Rough figures, taken from calculations and perturbed at random

{"formula": "GaN", "case": "Li_{Ga}-Mn_{Ga}", "xc": "approximate DFT-HSE06", "E_b (Li_{Ga}²⁻ + Mn_{Ga}⁻ ⇌ (Li_{Ga}-Mn_{Ga})³⁻, energy cost of separating the pair) [eV]": -1.06}